RhBa$_2$F$_7$(102) surface (P2$_1$/c), from the bulk band edges by ML-r²SCAN → ionization energy 6.37 eV
ZrPrNaS$_4$(100) surface (P4/nmm), from the bulk band edges by ML-r²SCAN (remark: 4f levels left out) → ionization energy 5.53 eV
ordered Hf$_{0.5}$Zr$_{0.5}$O$_2$(11-1) surface (P2$_1$/c), from the bulk band edges by ML-HSE → ionization energy 8.46 eV
Ta$_2$O$_5$(111) surface (C2/c), from the bulk band edges by ML-HSE → ionization energy 8.45 eV